Machine-learning estimates, not calculations

Ag3Sn (001) (Pmmn) grown on Li2PdO2 (001) (Immm) by estimated r²SCAN+rVV10 (remark: this method failed a lab check: work of separation) -> work of separation 0.55 J m-2
Th3N4 (01-15) (R-3m) grown on PbS (111) (Fm-3m) by estimated r²SCAN+rVV10 -> work of separation 0.42 J m-2
TiH2 (112) (I4/mmm) grown on Te (10-10) (P3121) by estimated r²SCAN+rVV10 (remark: this method failed a lab check: work of separation) -> work of separation 1.3 J m-2
HfGe2 (001) (Cmcm) grown on VP (10-10) (P63/mmc) by estimated r²SCAN+rVV10 -> work of separation 2.04 J m-2
Al2O3 (01-12) (R-3c) grown on TiS3 (10-1) (P21/m) by estimated r²SCAN+rVV10 -> work of separation 0.53 J m-2
I4/mcm Hf2Ge(101) on Pm-3m PrHg(110) by estimated r²SCAN+rVV10 -> work of separation 2.12 J m-2
HoTe (100) (Fm-3m) grown on Ag2BaGeS4 (001) (I-42m) by estimated r²SCAN+rVV10 (remark: this method failed a lab check: work of separation) -> work of separation 0.77 J m-2
RuAl (111) (Pm-3m) grown on Zr2Si (211) (I4/mcm) by estimated r²SCAN+rVV10 -> work of separation 5.06 J m-2